Surrogate-model predictions

formula & space group & system & theory & result \\
\hline
monoclinic HfO2 & P21/c, monoclinic & Li substituting for Hf adjacent to La substituting for Hf (LiHf–LaHf) & ML-HSE06 & binding energy (neutral pair from neutral constituents, isolated defects minus complex) 1.52 eV \\
corundum (Al2O3) & - & interstitial Fe adjacent to interstitial Fe (Fe_i–Fe_i) & surrogate HSE06 & binding energy (neutral pair from neutral constituents, isolated defects minus complex) 0.66 eV \\
diamond cubic Si & - & interstitial Mn adjacent to interstitial Li (Mn_i–Li_i) & ML-estimated HSE06 & binding energy ((Li_i–Mn_i)^{0} formed from Li_i^{1+} + Mn_i^{0} + e⁻, isolated defects minus complex) 0.49 eV \\
beta-CSi & - & Ti substituting for Si adjacent to Be substituting for Si (TiSi–BeSi) & surrogate HSE06 & binding energy ((Be_Si–Ti_Si)^{0} formed from Be_Si^{0} + Ti_Si^{0}, isolated defects minus complex) 0.07 eV \\